Estimates, from a fitted model

Columns: ML-estimated melting temperature T_m [K]; ML-estimated Debye temperature θ_D [kelvins]
intermetallic Ni2CoBi 1156, 244
KZnBr3 (potassium zinc bromide) 618, 145
Li2DyBr5 (lithium dysprosium bromide) 840, 178
Pd2Sb 1223, 192
Hf3HCl13 569, 148
GeSc4Se3 2274, 360
intermetallic CeSn2 1514, 214
Li2SnF4 (lithium tin fluoride) [R-3] 695, 296
TmYO3 2523, 447
intermetallic Tm2Zr 1644, 210
RbAl3FeI9Cl3 575, 117
intermetallic Ce16Al13 1171, 222
Br9PTe 390, 115
BGaH7Na 401, 292
Cs3Ga13 728, 237
Li3PrCl6 812, 277
BPt3 1496, 236
intermetallic NiIr2 2017, 401
Ca3F2Se2 [I213] 1606, 351
FIN 291, 133
SmCo3Cl9 (samarium cobalt chloride) 797, 204
Br4CdCl3Cu2Rb 673, 144
HfAg2O3 1524, 250
Br6Cs2Si 751, 113